Formula; Symmetry; Theory; Unscreened Drude ħω_p [eV]
BaNiSn; P2_1/c, No. 14; ML-r2SCAN; 1.83